Estimated by a model fitted to DFT

- monoclinic HfO2 (space group P21/c), Mn interstitial beside Ba substituting for Hf: estimated HSE06 (remark: shallow levels aren't counted) (0/-1) level measured from the valence band maximum 3.27 eV
- silicon, 1NN complex of the N interstitial with Zn at a site normally held by Si: ML-HSE06 (remark: shallow levels aren't counted) +1/0 ionization level above the VBM 0.28 eV
- wurtzite GaN, single Ca atom replacing Ga next to a single C atom replacing N: estimated HSE06 (remark: shallow levels aren't counted) transition level above valence band (+2/0) 0.8 eV
- 4H-SiC (space group P63mc), complex of substitutional F on the C sublattice and Sb replacing a Si atom: ML-HSE06 (remark: shallow levels aren't counted) +1/0 charge-state transition energy above the VBM 2.4 eV
- β-Ga2O3, Ca_Ga-F_i complex: ML-predicted HSE06 (remark: shallow levels aren't counted) +1/0 thermodynamic level (from VBM) 0.47 eV
- HfSiO4 (space group I41/amd), one In atom in place of a host Hf atom directly beside interstitial Cl: ML-estimated HSE06 (remark: shallow levels aren't counted) transition level above valence band (0/-1) 3.82 eV
- α-Al2O3, I on O's site next to Ta on Al's site: ML-predicted HSE06 (remark: shallow levels aren't counted) transition level above valence band (+3/+2) 4.17 eV
- wurtzite AlN, Fe on Al's site next to Zn on Al's site: ML-HSE06 (remark: shallow levels aren't counted) -1/-2 level relative to the VBM 3.99 eV
- alpha-quartz SiO2 (space group P3221), nearest-neighbor pair of a Na_Si substitution and calcium replacing a silicon atom: ML-estimated HSE06 (remark: shallow levels aren't counted) ε(-2/-3) referenced to the valence band edge 4.44 eV
- monoclinic ZrO2 (space group P21/c), germanium at a zirconium site beside a Ba_Zr substitution: estimated HSE06 (remark: shallow levels aren't counted) -2/-4 level, VBM-referenced 4.3 eV
- bixbyite In2O3, Ca on In's site next to interstitial Fe: surrogate HSE06 (remark: shallow levels aren't counted) ε(+2/+1) − E_V 1.34 eV
- B4 ZnO, Ge_Zn-Sr_Zn pair: estimated HSE06 (remark: shallow levels aren't counted) +2/+1 ionization level above the VBM 2.36 eV
- HfZrO4 (space group Pc), Ag on the Hf site next to La substituting for Hf, an ordered alloy: ML-predicted HSE06 (remark: shallow levels aren't counted) transition level above valence band (0/-1) 0.92 eV